All values below are estimates from a machine-learned model of what the named method would give, not calculations or measurements. Some random noise has been added.

Within surrogate r2SCAN, the relaxed interfacial work of separation for TiO2-ended cubic perovskite-type SrTiO3(001) coated with Co(0001), with Si impurities at 5.3e14 cm⁻² at the boundary (remark: not checked against measurements) comes to 1.43 J/m².
The surrogate r2SCAN prediction for the segregation energy (energy change on moving the dopant from inside the semiconductor to its most stable interface site) of the Ti_i defect at the junction of TaPd3 (relaxed from COD 1523443) and Ge(111) (remark: an idealized interface) is -2.56 eV.
When Ta substituting for Ge immediately neighbouring the Cd_Si substitutional defect in SiGe, ordered as zinc blende (the real alloy is random) is treated with surrogate HSE06, the pair dissociation energy (energy needed to split the neutral pair into isolated neutral defects) is 0.6 eV.
Surrogate HSE06 defect-pair binding energy (all species neutral, positive for attraction) for a defect pair in SiGe, ordered as zinc blende (the real alloy is random) with an interstitial Pd atom next to the Zn_Si substitutional defect: about 1.85 eV.
The short answer is that the surrogate r2SCAN+rVV10 interfacial work of separation for the Cu(111)/orthorhombic perovskite-type NaTaO3(010) stack with 7.8 atoms/nm² of F between the layers (remark: this method failed a lab check: a work of adhesion's change between two substrates) is about 0.9 J/m².
Method: surrogate r2SCAN+rVV10; property: work of separation (relaxed, with the impurity staying on whichever surface gives the lower energy); structure: MgO(001) (rock salt structure) covered first with C at a coverage of 0.58 ML and then with Cu3Au(111) (remark: this method failed a lab check: a work of adhesion's change between two substrates); value: 0.3 J/m².
Next is a single Ti interstitial directly beside an interstitial Co atom in Si (Fd-3m), where surrogate HSE06 puts the neutral complex binding energy at about 1.4 eV.
For interstitial Ni at an interface site in the alpha-FeSi2/Si(001) stack (remark: an idealized interface), the surrogate r2SCAN interfacial segregation energy is -1.1 eV.
What does surrogate HSE06 give for the neutral-state binding energy of the nearest-neighbour pair of the W_Hf substitutional defect and the Hf monovacancy in polar orthorhombic HfO2? about 2.9 eV.
Surrogate r2SCAN predicts the segregation energy (negative when the best interface site is more stable than a site inside the semiconductor) for a substitutional C atom at the interface between Nb and Si(001) (remark: an idealized interface) to be about -0.89 eV.
If surrogate HSE06 is used for one Ag atom in place of a host Si atom immediately neighbouring one Sn atom in place of a host Si atom in β-Si3N4, the resulting pairing energy (isolated neutral defects minus neutral pair, positive if bound) is 0.16 eV.
The dopant segregation energy for a single vanadium interstitial at the interface between ZrC and Si(110) (remark: an idealized interface), according to surrogate r2SCAN, is -2.0 eV.
